Properties predicted by machine learning

At the ML-r²SCAN level, a (110)-oriented AlHfMn4 surface (space group No. 216) shows a surface energy σ of 1.9 J/m^2.
According to ML-r²SCAN, a (10-1)-oriented AlAsCa2N4 surface (space group No. 11) has a surface energy σ of 1.0 J/m^2.